Neural-network predictions for known or invented materials (not first-principles results):

We ran ML-DFT (r2SCAN) on Ti3Rh on an a-SiO2 substrate (remark: a learned potential made the glass; this method failed a lab check) and found that its WF_eff is 3.78 eV.

When the (314) surface of Dy16MnAl47 in I4/mmm, No. 139 is calculated with ML-DFT (r2SCAN), the surface energy per unit area is 1.40 J m⁻².

When the (20-1) surface of Zr2CrFe3 in Pm, No. 6 is calculated with ML-DFT (r2SCAN), the workfunction is 3.43 eV.

When melt-quenched amorphous As–Sb–S (48 at.% As, 8 at.% Sb and 44 at.% S) is calculated with ML-r2SCAN+D3 (remark: a learned potential made the glass), the predicted band gap (tail states excluded) is 1.73 eV.

When the TiSi2(010) (Cmcm)/rhombohedral MgAl2Se4(0001) interface is calculated with ML-r2SCAN+rVV10 with HSE06 band edges (remark: this method failed a lab check), the barrier height Φ_Bn is 0.03 eV.

We ran ML-DFT (LDA) on ordered Mg0.8Zn0.2Si2O5 in Cmme, No. 67 (remark: without LO-TO splitting) and found that its highest phonon wavenumber at q = 0 (without LO–TO splitting) is 1217 cm^-1.

When Pd4SnSb3 in Imm2, No. 44 is calculated with ML-DFT (r2SCAN), the intraband plasma frequency is 5.28 eV.

We ran ML-r2SCAN+rVV10 with HSE06 band edges on the cubic LaSe(100)/orthorhombic GeAsSe(001) interface (remark: this method failed a lab check) and found that its barrier height Φ_Bn is 0.80 eV.